Output of a DFT surrogate for materials that may not exist:

crystal, space group, theory, CBM effective mass [mₑ]
C₁₀H₉ClN₂O₄, P2₁, ML-r²SCAN+rVV10, 9.0